Task: estimate the ML-r²SCAN with hybrid band edges result for the ML WSe2/a-Ta0.7Zn0.3O2.2 interface (remark: a learned potential made the glass; this method failed a lab check).
Answer: barrier height for electrons going from WSe2 to Ta0.7Zn0.3O2.2 0.64 eV

Task: estimate the ML-r²SCAN with hybrid band edges result for the GaN/a-N0.9Ti0.1O2.45 interface (remark: a learned potential made the glass; this method failed a lab check).
Answer: barrier height for electrons going from GaN to N0.9Ti0.1O2.45 2.31 eV

Q: What does ML-r²SCAN give for barium platinum iridium oxide (Ba2PtIrO6) [C2/m]?
A: The hole mass is 3.3 m_0.

Q: What does ML-HSE give for yttrium niobium oxide (Y11Nb3O24) [P1]?
A: The E_form is -3.52 eV per atom.

Q: What does ML-HSE06 + spin-orbit coupling give for MgS0.125Se0.875/InP on InP(001) (remark: this method failed a lab check)?
A: The barrier height for holes going from MgS0.125Se0.875 to InP is -1.36 eV.

Task: estimate the ML-r²SCAN+rVV10 result for the (111) CsScSe2S6 surface [P213].
Answer: ionization potential 5.22 eV

Task: estimate the ML model of a dielectric-dependent hybrid + spin-orbit coupling result for PbHfO3/BiAlO3 on Sr0.5Pb0.5Hf0.25Sn0.75O3(001) (remark: this method failed a lab check).
Answer: barrier height for holes going from PbHfO3 to BiAlO3 0.24 eV

Task: estimate the ML-r²SCAN result for Te2S3 [Cc].
Answer: shear modulus 5.5 GPa